# Values estimated by a neural network for known or invented materials (not calculations)

With ML-r2SCAN+D3, we obtain for non-crystalline Al$_{11}$Ge$_{13}$Si$_9$S$_{67}$ (remark: a learned potential made the glass) a ΔE$_{form}$ of -0.57 eV atom⁻¹.
Calculations on amorphous S50La39Y11 oxynitride with 21% N with ML-DFT (r2SCAN) (remark: a learned potential made the glass) yield a ΔE$_{form}$ of -2.64 eV atom⁻¹.
With ML-DFT (r2SCAN), we obtain for non-crystalline 33.6Al$_2$O$_3$-31.9La$_2$O$_3$-27.6SiO$_2$-6.9Ta$_2$O$_5$ (mol%) (remark: a learned potential made the glass) a ΔE$_{form}$ of -3.35 eV atom⁻¹.
With ML-DFT (r2SCAN), we obtain for amorphous Si83Ta17 oxide (remark: a learned potential made the glass) a ΔE$_{form}$ of -2.93 eV atom⁻¹.
With ML-r2SCAN+D3, we obtain for non-crystalline Ge$_{37}$Si$_{17}$Sb$_6$Se$_{40}$ (remark: a learned potential made the glass) a ΔE$_{form}$ of -0.08 eV atom⁻¹.
Calculations on non-crystalline 75SiO$_2$-20.6Ta$_2$O$_5$-4.4Sc$_2$O$_3$ (mol%) with ML-DFT (r2SCAN) (remark: a learned potential made the glass) yield a ΔE$_{form}$ of -2.97 eV atom⁻¹.
With ML-DFT (r2SCAN), we obtain for non-crystalline 97SiO$_2$-3SrO (mol%) (remark: a learned potential made the glass) a ΔE$_{form}$ of -2.93 eV atom⁻¹.
With ML-DFT (r2SCAN), we obtain for non-crystalline 30.7Al$_2$O$_3$-39.2GeO$_2$-30.1MgO (mol%) (remark: a learned potential made the glass) a ΔE$_{form}$ of -2.74 eV atom⁻¹.
Calculations on amorphous Ge52Be48 oxynitride with 32% N with ML-DFT (r2SCAN) (remark: a learned potential made the glass) yield a ΔE$_{form}$ of -1.91 eV atom⁻¹.
With ML-DFT (r2SCAN), we obtain for non-crystalline Mg$_{0.46}$Y$_{0.28}$Si$_{0.26}$O$_{0.7}$N$_{0.467}$ (remark: a learned potential made the glass) a ΔE$_{form}$ of -2.35 eV atom⁻¹.
Calculations on non-crystalline Si$_{14}$Sb$_9$Te$_{77}$ with ML-r2SCAN+D3 (remark: a learned potential made the glass) yield a ΔE$_{form}$ of 0.05 eV atom⁻¹.
Calculations on non-crystalline 52.6SiO$_2$-33.1MgO-14.3Al$_2$O$_3$ (mol%) with ML-DFT (r2SCAN) (remark: a learned potential made the glass) yield a ΔE$_{form}$ of -2.97 eV atom⁻¹.
With ML-r2SCAN+D3, we obtain for non-crystalline Si$_{22}$Sb$_{15}$Ge$_{13}$S$_{50}$ (remark: a learned potential made the glass) a ΔE$_{form}$ of -0.37 eV atom⁻¹.
Calculations on non-crystalline As$_{19}$Ge$_{28}$S$_{53}$ with ML-r2SCAN+D3 (remark: a learned potential made the glass) yield a ΔE$_{form}$ of -0.17 eV atom⁻¹.
With ML-DFT (r2SCAN), we obtain for non-crystalline 59Ta$_2$O$_5$-27Y$_2$O$_3$-10Al$_2$O$_3$-4La$_2$O$_3$ (mol%) (remark: a learned potential made the glass) a ΔE$_{form}$ of -3.17 eV atom⁻¹.
Calculations on non-crystalline Ge$_{40}$Si$_{11}$Sb$_5$S$_{44}$ with ML-r2SCAN+D3 (remark: a learned potential made the glass) yield a ΔE$_{form}$ of -0.22 eV atom⁻¹.